formula, theory, n-type SBH [eV]
CuAu(101) on SiO2(110) (rutile structure), ML-r2SCAN+rVV10 with HSE06 band edges, 3.51